According to ML-r²SCAN, Y2Ba9B6O21 in P-3m1 has an electron polaron binding energy of 184 meV.
At the ML-r²SCAN level, BiY3Li4Se8 in R-3m shows an electron polaron binding energy of 54 meV.
At the ML-r²SCAN level, V2PdO7 in Pa-3 shows an electron polaron binding energy of 103 meV.
According to ML-r²SCAN, YBiCaB2O7 in Cmm2 has an electron polaron binding energy of 210 meV.